AuInCaSe₄ (space group Imma)
functional: ML-r2SCAN+rVV10
average phonon wavenumber: 129 1/cm

USnO₄ (space group I4₁/a)
functional: ML-r2SCAN+U
average phonon wavenumber: 311 1/cm

Pr₂O₃ (space group P-3m1)
functional: ML-r²SCAN
average phonon wavenumber: 275 1/cm

KTiO(AsO4) (space group Pnma)
functional: ML-r²SCAN
average phonon wavenumber: 381 1/cm

Zn₁₃In₆Te₁₄Se₈ (space group Pm)
functional: ML-r2SCAN+rVV10
average phonon wavenumber: 127 1/cm

Hf5B12 (space group R-3m)
functional: ML-r²SCAN
average phonon wavenumber: 494 1/cm

ZrMnCo4As2O12 (space group C2)
functional: ML-r2SCAN+U
average phonon wavenumber: 370 1/cm

HoMnPS (space group P3m1)
functional: ML-r2SCAN+rVV10
average phonon wavenumber: 200 1/cm

Mn₂Pd (space group Cmcm)
functional: ML-r²SCAN
average phonon wavenumber: 160 1/cm

NdMnN₂ (space group Pmmn)
functional: ML-r²SCAN
average phonon wavenumber: 314 1/cm

AgZn₂FeO₄ (space group I-42m)
functional: ML-r²SCAN
average phonon wavenumber: 299 1/cm

RbLiAc₂O₄ (space group Pmna)
functional: ML-r²SCAN
average phonon wavenumber: 246 1/cm

Cd₂HgTe₃ (space group Imm2)
functional: ML-r2SCAN+rVV10
average phonon wavenumber: 94 1/cm

LuMoO₄Cl (space group P-1)
functional: ML-r²SCAN
average phonon wavenumber: 337 1/cm

Fe₄B₆O₁₃ (space group Cc)
functional: ML-r²SCAN
average phonon wavenumber: 581 1/cm

Na3ZnGa2Si7Sn14 (space group C2/c)
functional: ML-r2SCAN+rVV10
average phonon wavenumber: 157 1/cm

TlIn10Se10Br2Cl (space group Pmn21)
functional: ML-r²SCAN
average phonon wavenumber: 117 1/cm

Sr₂FeRhO₆ (space group R-3)
functional: ML-r2SCAN+U
average phonon wavenumber: 301 1/cm

K3RbV4O12 (space group Pmn21)
functional: ML-r2SCAN+U+rVV10
average phonon wavenumber: 354 1/cm

Pb₂(YO₃)F (space group P6₃/m)
functional: ML-r²SCAN
average phonon wavenumber: 239 1/cm

NiS (space group Pnma)
functional: ML-r²SCAN
average phonon wavenumber: 234 1/cm

SrHfIn₂S₆ (space group C2/c)
functional: ML-r²SCAN
average phonon wavenumber: 186 1/cm

Ca₂MnO₄ (space group I4/mmm)
functional: ML-r2SCAN+U
average phonon wavenumber: 351 1/cm